# Properties predicted by machine learning for known or invented materials (not first-principles results)

[ML-r2SCAN meta-GGA] rhombohedral InSr2Zn9 [#166]: bulk modulus = 59 GPa
[ML-r2SCAN with HSE06 band edges] GaN (0001) covered by Nb3Au2 (remark: this method failed a lab check): electron barrier = 0.62 eV
[ML-r2SCAN meta-GGA] rhombohedral AgF16Hg3Tl7 [#146]: hole mass = 11.0 m_e
[ML-r2SCAN meta-GGA] orthorhombic Al7GaO12 [#38]: electronic permittivity = 3.00
[ML-r2SCAN+rVV10 with HSE06 band edges] hexagonal CdSe (10-10)/cubic GeTe (110) heterostructure: valence offset (film less substrate) = -1.44 eV
[ML-r2SCAN meta-GGA] Bi2O2Se [I4/mmm], neutral Se vacancy, Se-rich: formation energy = 2.01 eV
[ML-r2SCAN meta-GGA] GaN (000-1) covered by GdSi: interface energy = 0.41 J/m²
[ML-r2SCAN meta-GGA] monoclinic Gd3S6Sc [#13]: hole mass = 0.78 m_e
[an ML model of a learned potential] S63As20Si17 glass: density = 2.22 g/cm³
[ML-r2SCAN meta-GGA] monoclinic Ga2S2Th3 [#8]: bulk modulus = 96 GPa
[an ML model of a dielectric-dependent hybrid + SOC] KTa0.25Sb0.75O3/YScO3 on CaTiO3(001) (remark: this method failed a lab check): hole barrier from the first layer into the second = -0.90 eV
[ML-r2SCAN meta-GGA] ZnO (000-1) covered by YCu2: interface energy = -3.85 J/m²